Compound  Space group  Functional  ΔEf [eV/atom]
Ba2 La2 Mg1 O12 Sn3  R3̄, #148  ML-r²SCAN  -2.7